Formula	Space group	Case	Method	Median relaxation time of heat-carrying phonons [ps]
Hg(OH)F (mercury(II) hydroxide fluoride)	P2$_1$2$_1$2$_1$, orthorhombic	evaluated at temperature T = 300 K	ML-r²SCAN	8
RaHfGeB$_2$O$_8$	Pmn2$_1$, orthorhombic	evaluated at temperature T = 300 K	ML-r²SCAN	12
Tl$_2$Re$_2$NO$_7$	P2$_1$/c, monoclinic	evaluated at temperature T = 300 K	ML-r2SCAN+rVV10	4
CuBaBr6	P21/c	at 300 K	ML-r²SCAN	6